Estimated by a model fitted to DFT

We ran ML-HSE06 on a complex of Be on the Si site and a Na interstitial in α-quartz SiO2 and found that its neutral complex dissociation energy is 7.16 eV.

We ran ML-predicted HSE06 on a Mg_Zr substitution paired with Y at a Zr site in monoclinic ZrO2 in P21/c and found that its reaction energy gain for Mg_Zr(0) + Y_Zr(-1) → Mg_Zr–Y_Zr(-1) is 0.44 eV.